AgCuZnSnTe4 (I-4), Al on Sn's site by ML-hybrid DFT (HSE06) (remark: further charges may be stable) -> transition level ε(0/-1) measured from the VBM 0.0 eV
C₈H₄F₃N (P2₁/c, No. 14), Se_F by ML-hybrid DFT (HSE06) (remark: further charges may be stable) -> transition level ε(0/-1) measured from the VBM 2.9 eV
P (Cmce), S on P's site by ML-r²SCAN+rVV10 with HSE06 band edges (remark: further charges may be stable) -> transition level ε(0/-1) measured from the VBM 0.2 eV
Mg2HgCdTe4 (I-42m), Li on Hg's site by ML-hybrid DFT (HSE06) (remark: further charges may be stable) -> transition level ε(0/-1) measured from the VBM 0.1 eV
SnS (Pnma, No. 62), Cl_S by ML-r²SCAN+rVV10 with HSE06 band edges (remark: further charges may be stable) -> transition level ε(0/-1) measured from the VBM 1.2 eV
BaSb2F12 (P-1), interstitial H by ML-r²SCAN+rVV10 with HSE06 band edges (remark: further charges may be stable) -> transition level ε(0/-1) measured from the VBM 5.7 eV
Ra₃Ge₂Si₂Se (Ima2, No. 46), V_Se by ML-DD-RSH-CAM (remark: further charges may be stable) -> transition level ε(0/-1) measured from the VBM 1.9 eV
SnPO₃F (P2₁/c, No. 14), N_O by ML-hybrid DFT (HSE06) (remark: further charges may be stable) -> transition level ε(0/-1) measured from the VBM 1.0 eV
Sr₃GeO₅ (P4/ncc, No. 130), Al_Sr by ML-DD-RSH-CAM (remark: further charges may be stable) -> transition level ε(0/-1) measured from the VBM 5.6 eV
CsTaB₂O₆ (Pmn2₁, No. 31), Ru_B by ML-DD-RSH-CAM (remark: further charges may be stable) -> transition level ε(0/-1) measured from the VBM 5.3 eV
ZnSnAs₂ (I4̄2d, No. 122), V_As by ML-r²SCAN with HSE06 band edges (remark: further charges may be stable) -> transition level ε(0/-1) measured from the VBM 0.5 eV
MgSiP₂ (I4̄2d, No. 122), Pᵢ by ML-r²SCAN with HSE06 band edges (remark: further charges may be stable) -> transition level ε(0/-1) measured from the VBM 1.3 eV
Sm₃Al₅O₁₂ (Pmna, No. 53), Smᵢ by ML-hybrid DFT (HSE06) (remark: further charges may be stable; 4f levels left out) -> transition level ε(0/-1) measured from the VBM 6.0 eV
MgCdTe₂ (P4̄m2, No. 115), Pr_Cd by ML-hybrid DFT (HSE06) (remark: further charges may be stable; 4f levels left out) -> transition level ε(0/-1) measured from the VBM 2.4 eV
Y₂SeS₂ (Immm, No. 71), Sᵢ by ML-r²SCAN with HSE06 band edges (remark: further charges may be stable) -> transition level ε(0/-1) measured from the VBM 2.3 eV
Cu₃In₂GaSe₆ (C2, No. 5), F_Se by ML-hybrid DFT (HSE06) (remark: further charges may be stable) -> transition level ε(0/-1) measured from the VBM 1.0 eV
HgPbP₁₄ (Pnma, No. 62), O_P by ML-r²SCAN with HSE06 band edges (remark: further charges may be stable) -> transition level ε(0/-1) measured from the VBM 1.4 eV
BaAgSeF (P4/nmm), K on Ba's site by ML-r²SCAN with HSE06 band edges (remark: further charges may be stable) -> transition level ε(0/-1) measured from the VBM 0.1 eV
Ba2Mg2Bi3 (C2/m), Bi vacancy by ML-r²SCAN with HSE06 band edges (remark: further charges may be stable) -> transition level ε(0/-1) measured from the VBM 0.7 eV
MnSO₃F (P2₁, No. 4), V_F by ML-hybrid DFT (HSE06) (remark: further charges may be stable) -> transition level ε(0/-1) measured from the VBM 3.0 eV
HfTiO₄ (P1̄, No. 2), Ni_O by ML-hybrid DFT (HSE06) (remark: further charges may be stable) -> transition level ε(0/-1) measured from the VBM 3.9 eV
KBaYSi₂O₇ (P2₁/c, No. 14), Ta_Si by ML-hybrid DFT (HSE06) (remark: further charges may be stable) -> transition level ε(0/-1) measured from the VBM 5.7 eV
MoTe2 (P-6m2), Pm on Mo's site by ML-r²SCAN+rVV10 with HSE06 band edges (remark: further charges may be stable; 4f levels left out) -> transition level ε(0/-1) measured from the VBM 0.4 eV
Na2AlRhO4 (C2/m), Na on Al's site by ML-r²SCAN with HSE06 band edges (remark: further charges may be stable) -> transition level ε(0/-1) measured from the VBM 1.0 eV